Estimated by a model fitted to DFT

[surrogate r²SCAN+rVV10] WP2 (111) on YbHg (111): work of separation W_sep = 2.32 J m-2
[surrogate r²SCAN+rVV10] PtSi (100) on TmTl (111): work of separation W_sep = 2.92 J m-2
[surrogate r²SCAN+rVV10] I4/mcm Ni2B(110) on Pm-3m RuAl(111): work of separation W_sep = 5.76 J m-2
[surrogate r²SCAN+rVV10] RuSi (100) on SiO2 (100) [I-42d]: work of separation W_sep = 2.11 J m-2
[surrogate r²SCAN+rVV10] CrB (010) on LiF (100) (remark: this method failed a lab check: work of separation): work of separation W_sep = 1.6 J m-2
[surrogate r²SCAN+rVV10] CuInSe2 (101) on BaMg2P2 (10-11): work of separation W_sep = 0.76 J m-2
[surrogate r²SCAN+rVV10] Ca (111)/rock salt-structured NbC (110) (remark: this method has passed no lab check, and failed one on pairs that react): work of separation W_sep = 3.06 J m-2
[surrogate r²SCAN+rVV10] TaSi2 (0001) on Ni2B (110): work of separation W_sep = 5.04 J m-2
[surrogate r²SCAN+rVV10] TbAs (100) on CaF2 (110) (remark: this method failed a lab check: work of separation): work of separation W_sep = 0.61 J m-2
[surrogate r²SCAN+rVV10] P63/mmc Tc(10-10) on P6222 TaGe2(0001): work of separation W_sep = 4.28 J m-2
[surrogate r²SCAN+rVV10] Pm-3n Nb3Au(100) on F-43m GaP(110) (remark: this method failed a lab check: work of separation): work of separation W_sep = 2.73 J m-2
[surrogate r²SCAN+rVV10] P42/mnm MoO2(100) on P63/mmc Dy(10-11): work of separation W_sep = 4.04 J m-2